Properties predicted by machine learning for materials that may not exist:

HfSi2(021) on a ZrSe3(001) substrate was studied in ML-r2SCAN+rVV10 (remark: this method failed a lab check), where its work of interfacial separation equals 0.64 J/m^2.
Within ML-r2SCAN+rVV10, R-3m B13C2(01-12) on I-42d ZnSnAs2(110) (remark: this method failed a lab check) is found to have a work of interfacial separation of 2.18 J/m^2.
Within ML-r2SCAN+rVV10, Fm-3m Pt(100) on Fm-3m CaSe(100), fit 2 (remark: this method failed a lab check) is found to have a work of interfacial separation of 1.71 J/m^2.
P4/mmm FePd(100) on P4/nmm BaHfN2(001) was studied in ML-r2SCAN+rVV10 (remark: this method failed a lab check), where its work of interfacial separation equals 1.51 J/m^2.
Within ML-r2SCAN+rVV10, P3121 AlPO4(0001) on Cm ScAl3N4(010) [wurtzite (11-20)] (remark: this method failed a lab check) is found to have a work of interfacial separation of 2.17 J/m^2.
P63/m Si3N4(11-20) on F-43m CdTe(110) was studied in ML-r2SCAN+rVV10 (remark: this method failed a lab check), where its work of interfacial separation equals 1.04 J/m^2.
RuO2(101) on a ScBSb(110) [F-43m] substrate was studied in ML-r2SCAN+rVV10 (remark: this method failed a lab check), where its work of interfacial separation equals 2.81 J/m^2.
Within ML-r2SCAN+rVV10, Ni3C(01-12) on a MgAl2C2(0001) substrate (remark: this method failed a lab check) is found to have a work of interfacial separation of 2.92 J/m^2.
Within ML-r2SCAN+rVV10, Li2Te(111) on a monoclinic Ga2O3(100) substrate (remark: this method failed a lab check) is found to have a work of interfacial separation of 0.54 J/m^2.
CdGeAs2(110) on a Si2N2O(100) substrate was studied in ML-r2SCAN+rVV10 (remark: this method failed a lab check), where its work of interfacial separation equals 1.99 J/m^2.
Immm Nb3B4(001) on Fm-3m HfO2(110) was studied in ML-r2SCAN+rVV10 (remark: this method failed a lab check), where its work of interfacial separation equals 2.41 J/m^2.
TiN(100) on a SrAs(10-10) substrate was studied in ML-r2SCAN+rVV10 (remark: this method failed a lab check), where its work of interfacial separation equals 0.96 J/m^2.
Fm-3m LiF(100) on I-42d CuInSe2(110) was studied in ML-r2SCAN+rVV10 (remark: this method failed a lab check), where its work of interfacial separation equals 0.21 J/m^2.
Within ML-r2SCAN+rVV10, CdF2(111) on a cubic C(110) substrate, fit 2 (remark: this method failed a lab check) is found to have a work of interfacial separation of 0.75 J/m^2.
cubic GeTe(111) on a Cu2HgSiS4(010) substrate was studied in ML-r2SCAN+rVV10 (remark: this method failed a lab check), where its work of interfacial separation equals 0.40 J/m^2.
Within ML-r2SCAN+rVV10, Pm-3m HoRh(100) on P63/mmc LaSeF(0001) (remark: this method failed a lab check) is found to have a work of interfacial separation of 1.71 J/m^2.